melt-quenched amorphous gallium-tellurium-selenium (43 at.% Ga, 48 at.% Te and 9 at.% Se); ML-r2SCAN with HSE06's shift (remark: a learned potential made the glass; this method failed a lab check); estimated Tauc gap: 1.1 eV
melt-quenched amorphous Zr-La-W-O (cation ratio Zr:La:W = 73:21:6); ML-r2SCAN with HSE06's shift (remark: a learned potential made the glass; this method failed a lab check); estimated Tauc gap: 4.6 eV
melt-quenched amorphous gallium-indium-tellurium-selenium (11 at.% Ga, 5 at.% In, 19 at.% Te and 65 at.% Se); ML-r2SCAN with HSE06's shift (remark: a learned potential made the glass; this method failed a lab check); estimated Tauc gap: 1.0 eV
melt-quenched amorphous silicon-arsenic-tellurium (64 at.% Si, 14 at.% As and 22 at.% Te); ML-r2SCAN with HSE06's shift (remark: a learned potential made the glass; this method failed a lab check); estimated Tauc gap: 1.0 eV
amorphous Ge17Sb6Te77; ML-r2SCAN with HSE06's shift (remark: a learned potential made the glass; this method failed a lab check); estimated Tauc gap: 0.6 eV
amorphous Si78Al12Y10 oxynitride with 59% N; ML-r2SCAN with HSE06's shift (remark: a learned potential made the glass; this method failed a lab check); estimated Tauc gap: 4.7 eV
melt-quenched amorphous Si-Al-Ti-La-O (cation ratio Si:Al:Ti:La = 55:19:14:12); ML-r2SCAN with HSE06's shift (remark: a learned potential made the glass; this method failed a lab check); estimated Tauc gap: 4.7 eV
melt-quenched amorphous Hf-Al-Sr-O (cation ratio Hf:Al:Sr = 55:23:22); ML-r2SCAN with HSE06's shift (remark: a learned potential made the glass; this method failed a lab check); estimated Tauc gap: 5.6 eV
amorphous Si81Al14Mg5 oxide; ML-r2SCAN with HSE06's shift (remark: a learned potential made the glass; this method failed a lab check); estimated Tauc gap: 7.0 eV
melt-quenched amorphous germanium-sulfur (54 at.% Ge and 46 at.% S); ML-r2SCAN with HSE06's shift (remark: a learned potential made the glass; this method failed a lab check); estimated Tauc gap: 0.7 eV
melt-quenched amorphous Y27.2Ga17.4O32.1N23.2; ML-r2SCAN with HSE06's shift (remark: a learned potential made the glass; this method failed a lab check); estimated Tauc gap: 3.2 eV
melt-quenched amorphous Ti-Al-O (cation ratio Ti:Al = 57:43); ML-r2SCAN with HSE06's shift (remark: a learned potential made the glass; this method failed a lab check); estimated Tauc gap: 4.1 eV